Estimates, from a fitted model

# ML-estimated atomic volume [Å³]; ML-estimated room-temperature thermal conductivity [W/m·K]; ML-estimated Young's modulus [GPa]; ML-estimated bulk modulus [GPa]; ML-estimated Debye temperature [K]
Pr2Mo2O7 (Fd-3m) 12.89 3.12 190 153 470
In4Mg5Rh2 20.2 28.2 90 71 270
Ce3TaBr3O6 17.54 1.87 100 78 290
CsAgMoH4O6 13.81 0.69 23 24.6 200
Sr2Dy4Cu2TeO12 13.75 1.76 150 122 380
Cs2Mg6S7 25.7 1.86 46 35.1 280
Rb4Te4Si 42.1 0.57 16 12.8 120
RbTeO4 16.65 2.10 68 51 280
NdBWO6 12.21 3.06 130 122 400
Er(HSe)3 18.19 1.48 36 27.3 200
MnKHAs3O10 13.51 2.44 70 48.2 350
GeAs2H16C6I0.4Br1.6 12.65 1.51 13 9.2 200
PrIrGe2 19.88 14.3 110 124 250
Li4V4In2Cu4O19 11.24 2.34 110 88 450
SrH2N2O5 12.06 1.51 31 29.0 280
monoclinic gadolinium tungstate 13.83 2.54 90 84 300
YMo6Sn6 19.48 4.67 210 137 370
Ba2WO3F3.92K0.08 15.77 1.54 72 62 270
K4ZrMo3O13 16.95 1.62 47 33.1 300
K3Rb2SnP3 32.7 0.87 26 19.8 200
BC3F5Tl 14.91 1.31 14 12.8 160
Ti6Br10O7 22.3 2.29 42 23.9 210
ZrCr3NiO12 13.93 3.02 80 59 390
PtTe2Cl 25.2 1.67 50 47.8 180